# Properties predicted by machine learning for materials that may not exist

[ML-r2SCAN] C₁₅H₁₀ClNO₄S in No. 2: mean linear thermal expansion at 300 K = 20.6 ppm/K
[ML-r2SCAN] Zr2Ir in P-3m1: mean linear thermal expansion at 300 K = 7.5 ppm/K
[ML-r2SCAN, quasi-harmonic to first order] Ca₂Ni₃O₈ in No. 12: mean linear thermal expansion at 300 K by r2SCAN = 6.1 10⁻⁶/K
[ML-r2SCAN+rVV10] tantalum heminitride (Ta₂N) in No. 129: mean linear thermal expansion at 300 K = 5.4 ppm/K
[ML-r2SCAN, quasi-harmonic to first order] Cr₂Ge in No. 157: mean linear thermal expansion at 300 K by r2SCAN = 16.9 10⁻⁶/K
[ML-r2SCAN, quasi-harmonic to first order] ScNiCuZn in No. 216: mean linear thermal expansion at 300 K by r2SCAN = 15.7 10⁻⁶/K
[ML-r2SCAN, quasi-harmonic to first order] Li₈AlGa₇Si₈O₃₂ in No. 6: mean linear thermal expansion at 300 K by r2SCAN = 6.4 10⁻⁶/K
[ML-r2SCAN] ZrSc₂ in No. 70: mean linear thermal expansion at 300 K = 9.0 ppm/K
[ML-r2SCAN, quasi-harmonic to first order] BaGd₂ZnSnPdO₈ in No. 127: mean linear thermal expansion at 300 K by r2SCAN = 10.7 10⁻⁶/K
[ML-r2SCAN] Ca₅V₃O₁₃ in No. 176: mean linear thermal expansion at 300 K = 10.0 ppm/K
[ML-r2SCAN+rVV10, quasi-harmonic to first order] BiRuSe in P21/c: mean linear thermal expansion at 300 K by r2SCAN = 7.4 10⁻⁶/K
[ML-r2SCAN, quasi-harmonic to first order] EuCuTeF in No. 148: mean linear thermal expansion at 300 K by r2SCAN = 20.2 10⁻⁶/K
[ML-r2SCAN, quasi-harmonic to first order] Te₂Pt₃Se in No. 62: mean linear thermal expansion at 300 K by r2SCAN = 8.3 10⁻⁶/K
[ML-r2SCAN] Sc20P2S17 in P63/mmc: mean linear thermal expansion at 300 K = 11.2 ppm/K
[ML-r2SCAN, quasi-harmonic to first order] KHfNbSe₂O₉ in No. 2: mean linear thermal expansion at 300 K by r2SCAN = 12.0 10⁻⁶/K
[ML-r2SCAN+rVV10, quasi-harmonic to first order] HgTeS₃ in No. 14: mean linear thermal expansion at 300 K by r2SCAN = 18.7 10⁻⁶/K
[ML-r2SCAN] NaHfCu2IrS5 in P-1: mean linear thermal expansion at 300 K = 14.6 ppm/K
[ML-r2SCAN, quasi-harmonic to first order] Cs5Pr4Ge4S16F in I-4: mean linear thermal expansion at 300 K by r2SCAN = 16.6 10⁻⁶/K
[ML-r2SCAN, quasi-harmonic to first order] Al6Si3MoO18 in R-3: mean linear thermal expansion at 300 K by r2SCAN = 5.2 10⁻⁶/K
[ML-r2SCAN+U] TiNbO4 in I41md: mean linear thermal expansion at 300 K = 4.4 ppm/K
[ML-r2SCAN] LuAl₃C₃ in No. 2: mean linear thermal expansion at 300 K = 6.5 ppm/K
[ML-r2SCAN] LaHf2Al2B in P4/mmm: mean linear thermal expansion at 300 K = 7.8 ppm/K
[ML-r2SCAN, quasi-harmonic to first order] Ni₆AlSn in No. 10: mean linear thermal expansion at 300 K by r2SCAN = 11.8 10⁻⁶/K
[ML-r2SCAN, quasi-harmonic to first order] lutetium orthoaluminate (LuAlO₃) in No. 60: mean linear thermal expansion at 300 K by r2SCAN = 5.8 10⁻⁶/K